crystal, case, functional, remark, result
beta-AsLiSe2, "interstitial hydrogen atom (H_i), defect formation energy minimized over growth conditions", ML-r2SCAN with HSE06 band edges, further charges may be stable, energy of formation for net charge +1 with the electron chemical potential at the VBM 0.5 eV
Pnma PbCl2(001) on I4/mmm BaO2(001), -, ML-r2SCAN+rVV10 with HSE06 band edges, -, conduction band offset ΔE_c (positive if lower in BaO2) -0.7 eV